Surrogate-model predictions

formula & case & functional & migration barrier [eV] \\
\hline
rhombohedral lithium tantalate & Be_i diffusion, 2+ charge state & ML-estimated HSE06 & 1.01 \\
bcc tungsten & diffusion of the F_W-V_W complex & ML-predicted r²SCAN & 1.61 \\